| Crystal | Space group | System | Method | Remark | Result |
|---|---|---|---|---|---|
| ZnZrN2 | P3m1 | O on Zr's site | ML-r2SCAN with HSE06 band edges | further charges may be stable | (+1/0) donor level above the valence band 0.80 eV |
| Cs3Rb3HgBr8 | I-42m | - | ML-HSE | - | predicted band gap 3.65 eV |
| monoclinic Nd2AlTiO5N | P21/m | - | ML-HSE | 4f levels left out | predicted band gap 3.29 eV |
| cubic Y4BiTe3(211) | Pm-3m | - | ML-BEEF-vdW, on RPBE's structures | - | adsorption energy ΔE_O calculated with the BEEF-vdW functional -1.91 eV |
| Ca0.5Pb0.5SnO3/La0.5Y0.5Al0.5Lu0.5O3 on LaScO3(001) | - | - | an ML model of a dielectric-dependent hybrid+SOC | this method failed a lab check | valence band offset of Ca0.5Pb0.5SnO3 with respect to La0.5Y0.5Al0.5Lu0.5O3 0.41 eV |
| SrSnO3(001) (orthorhombic perovskite type)–CuAu(101) interface | - | - | ML-r2SCAN+rVV10 | this method failed a lab check | work of separation 1.27 J/m2 |
| K2AgSbCl6 | Fm-3m | - | ML-r2SCAN+rVV10 | - | predicted band gap 1.55 eV |
| InP/GaP0.3125Sb0.6875 on GaAs0.25P0.75(001) | - | - | ML-HSE06+SOC | this method failed a lab check | conduction band offset of GaP0.3125Sb0.6875 with respect to InP 0.16 eV |